Surrogate-model predictions

Compound & Symmetry & Case & Functional & Binding energy E_b for S_O (q = 0) + Ti_Hf (q = -2) -> (S_O-Ti_Hf) (q = -2) (positive means attraction) [eV] \\
\hline
o-HfO2 & Pca21, #29 & (Ti_Hf–S_O) defect complex & ML-HSE06 & 0.65 \\